Machine-learning estimates, not calculations

[estimated r2SCAN+rVV10] Al (110) deposited on La2SiO5 (100) (remark: this method failed a lab check: work of separation): interface separation energy = 0.96 J m-2
[estimated r2SCAN+rVV10] NbAs (001) deposited on TaSi2 (0001): interface separation energy = 4.97 J m-2
[estimated r2SCAN+rVV10] PtTe2 (0001) deposited on Cu (100): interface separation energy = 1.49 J m-2
[estimated r2SCAN+rVV10] Rh (111)/NbSi2 (11−21) (remark: this method has passed no lab check, and failed one on pairs that react): work of interfacial separation per unit area = 5.21 J m-2